Machine-learning estimates (not first-principles results)

(21-1) C20H30Se surface [C2], from the bulk band edges; ML-r2SCAN; ionization energy 4.86 eV
NiP3 on Ge(110); ML-r2SCAN; interface energy 0.74 J/m²
Ge-Si-S glass (34 at.% Si and 31 at.% S, balance Ge); ML-r2SCAN with HSE06's shift (remark: a learned potential made the glass; this method failed a lab check); predicted Tauc gap 1.08 eV
Nb2Se(001) (C2/m) contact to Ca4P2O(001) (I4/mmm); ML-r2SCAN+rVV10 with HSE06 band edges (remark: this method failed a lab check); electron barrier 0.86 eV
Ag9Ga2InMgTi2 [P-3m1]; ML-r2SCAN, quasi-harmonic to first order; mean linear thermal expansion at 300 K by r2SCAN 19.0 10⁻⁶/K
InSnBF8 [R-3m]; ML-r2SCAN+rVV10; hole mass 3.00 m_e
(11-20) Au2Pd2Pt surface [R-3m]; ML-r2SCAN+rVV10; work function 5.34 eV
ordered Ba0.0625Sr0.9375 [P4/mmm]; ML-r2SCAN; shear modulus 6.4 GPa
(001) BaLiPt surface [P4/nmm]; ML-r2SCAN+rVV10; work function 2.29 eV
Sc2Zn [I4/mmm]; ML-r2SCAN (remark: without LO-TO splitting); top optical phonon 227 cm-1
Al8Cu4Nb3 [Fm-3m]; ML-r2SCAN; bulk modulus 148 GPa
Al10As2Be3P2Sb8 [P2/m], Al vacancy diffusion, ion charge: 3, path: the easiest; ML-r2SCAN+rVV10 on a learned potential's paths; migration barrier 1.52 eV